Calculated results with some random noise added

crystal  space group  case  method  transition level above valence band (0/-2) [eV]
HfO2  Pca21  N on O's site next to interstitial H  approximate DFT-HSE06  3.81